ML estimates for materials that may not exist (not calculations).

compound, symmetry, case, functional, remark, result
Mn4Rh5Zn, P4/mmm, -, ML-r2SCAN, -, plasma frequency 4.03 eV
melt-quenched amorphous Si0.515Al0.405Y0.08O0.97N0.52, -, -, ML-r2SCAN, a learned potential made the glass, estimated electronic band gap taking tail states into account 3.47 eV
La, "P6_3/mmc, No. 194", single aluminum impurity atom, ML-r2SCAN, -, solution energy referenced to the solute's elemental chemical potential -0.65 eV
(112)-oriented LaPuS3 surface, "Pnma, No. 62", -, an ML model of the study of adsorption in HSE06+D4 (starting from r2SCAN+rVV10's structures), -, S adsorption energy (HSE06+D4) -0.53 eV
ordered Sr2CoSi1.5Sn0.5O7, "P3, No. 143", -, ML-r2SCAN, -, ε(0) 11.1
"LaH2/Si(001) contact, with segregated B", -, -, ML-r2SCAN, -, areal energy density of the interface 0.18 J/m^2
crystalline MoAlC2 on amorphous HfO2 with 4.5 O/nm² between them, -, -, ML-r2SCAN, a learned potential made the glass; this method failed a lab check, effective metal work function 4.02 eV
BaSr8TiZn3Pd12, "Pm, No. 6", -, ML-r2SCAN, -, E_f -0.60 eV atom⁻¹
In3Cu3GeTePdO12, "C2/m, No. 12", -, ML-r2SCAN, -, average electron effective mass 1.99 mₑ
Rh3Si on amorphous SiO2, -, -, ML-r2SCAN, a learned potential made the glass, unrelaxed work of separation 0.51 J/m^2
Cs2Mg2HfTa2O10, "P2_1/c, No. 14", -, ML-r2SCAN, -, estimated energy gap 3.97 eV
1L SnSe2/TiC(100), -, -, ML-r2SCAN+rVV10, -, unrelaxed work of separation W_sep 0.62 J/m^2
In2NiSe4, "P2_1/m, No. 11", -, ML-r2SCAN+rVV10, -, average electron effective mass 0.90 mₑ
(101)-oriented MnZr4Sc5 surface, "P4/mmm, No. 123", -, ML-r2SCAN, -, workfunction 3.39 eV
CuSeO4, "Cmcm, No. 63", Ni_Cu center, ML-r2SCAN with HSE06 band edges, further charges may be stable, (0/−1) thermodynamic transition level above the valence band edge 2.96 eV
aluminium diboride-type YB2(10−11) with a Sb(0001) overlayer, -, -, ML-r2SCAN+rVV10, this method failed a lab check, ideal work of separation 1.31 J/m^2
NbBO3, "P6_3/mmc, No. 194", -, ML-HSE06, -, estimated energy gap 1.24 eV
LaCuS2, Pnma, "neutral Cu vacancy, Cu-rich", ML-r2SCAN, -, formation enthalpy 0.64 eV
Ba2TiS4, "P2_1/m, No. 11", "W_Ti center, in the growth regime where the defect forms most readily", ML-r2SCAN+rVV10 with HSE06 band edges, further charges may be stable, defect formation energy E^f for a mid-gap Fermi level 0.54 eV
Ga6Cr4Se15, "Cm, No. 8", N_Se center, ML-r2SCAN+rVV10 with HSE06 band edges, further charges may be stable, (0/−1) thermodynamic transition level above the valence band edge 0.19 eV
InY3N4, "Cm, No. 8", -, ML-r2SCAN+rVV10, -, average electron effective mass 0.32 mₑ
RbGd3F10, "P6_3mc, No. 186", -, ML-GW (G0W0 from r2SCAN), -, estimated energy gap 10.91 eV
ZrO2(100) (polar orthorhombic hafnia type) with an Al3Sc(111) overlayer, -, -, ML-r2SCAN+rVV10 with HSE06 band edges, -, Ec − EF at the interface 1.16 eV
MgCl2, "P4_2/mnm, No. 136", "migration of the chlorine vacancy, ion charge: -1, path: the easiest", ML-HSE06 on a learned potential's paths, -, diffusion energy barrier 0.64 eV
Ba3Er2FeO9, C2/m, -, ML-r2SCAN+U, without LO-TO splitting, highest optical phonon frequency at Γ 728 cm-1
amorphous As44Sb11Se45, -, -, ML-r2SCAN+rVV10, a learned potential made the glass, density ρ 4.71 g cm⁻³
Ca6Ga2Sb, "Immm, No. 71", -, ML-r2SCAN, -, plasma frequency 1.86 eV
RaSiAs2, "I-42d, No. 122", -, ML-HSE06+D3, -, E_f -0.69 eV atom⁻¹
Pb15FeS48, P1, (010) surface, ML-r2SCAN+rVV10, -, surface energy σ 0.24 J/m^2
(001)-oriented ordered ZnTe0.25S0.75 surface, "Pmn2_1, No. 31", -, ML-r2SCAN+rVV10, -, ionization energy 6.00 eV
Y3BiS2, "P-3m1, No. 164", -, ML-r2SCAN, -, plasma frequency 3.38 eV
(010)-oriented Ti3P2N surface, "Immm, No. 71", -, an ML model of the study of adsorption in HSE06+D4 (starting from r2SCAN's structures), -, OH adsorption energy (HSE06+D4) -0.74 eV